Surrogate-model predictions for possibly hypothetical materials (not simulated directly).

| Compound | Symmetry | Case | Theory | Remark | Result |
|---|---|---|---|---|---|
| Ga4TeSe3 | P6_3mc | Se antisite on the Te site (SeTe), growth conditions giving the lowest defect formation energy | ML-r2SCAN+rVV10 with HSE06 band edges | further charges may be stable | midgap formation energy -0.11 eV |
| ErMoO4Cl | C2/m | Mg substitutional on Er (MgEr), growth conditions giving the lowest defect formation energy | ML-r2SCAN with HSE06 band edges | further charges may be stable | midgap formation energy 1.40 eV |
| CdMg4Te4S | Imm2 | vacant S site (VS), growth conditions giving the lowest defect formation energy | ML-r2SCAN+rVV10 with HSE06 band edges | further charges may be stable | midgap formation energy 1.49 eV |
| Sr3Ga3SbSi2O14 | P321 | interstitial H (H_i) | an ML model of the study of a defect (r2SCAN, against HSE06's band edges, with one trapped carrier's self-interaction removed) | further charges may be stable | defect formation energy at mid-gap under the most favorable growth conditions 0.45 eV |
| CdZnSe2 | P-4m2 | P substitutional on Se (PSe), growth conditions giving the lowest defect formation energy | ML-r2SCAN+rVV10 with HSE06 band edges | further charges may be stable | midgap formation energy 0.79 eV |
| CuMgP2O7 | P2_1/c | interstitial H (H_i) | an ML model of the study of a defect (r2SCAN, against HSE06's band edges, with one trapped carrier's self-interaction removed) | further charges may be stable | defect formation energy at mid-gap under the most favorable growth conditions 0.75 eV |
| half-Heusler ZrRhSb | - | interstitial H (H_i), growth conditions giving the lowest defect formation energy | ML-r2SCAN with HSE06 band edges | further charges may be stable | midgap formation energy 1.66 eV |
| LiScTi2O6 | R3 | C on O's site, in the growth that favours it most | ML-r2SCAN with HSE06 band edges | further charges may be stable | midgap formation energy 2.79 eV |